Machine-learning estimates (not simulated directly).

- AlZn₂AsN₄ (space group #7): ML-r²SCAN shear modulus 102 GPa
- cesium nitrate (space group #59): ML-r2SCAN+rVV10 shear modulus 9.6 GPa
- Co₂ScLaC₂ (space group #115): ML-r²SCAN shear modulus 55 GPa
- IrBaO₄ (space group #2): ML-r²SCAN shear modulus 22.4 GPa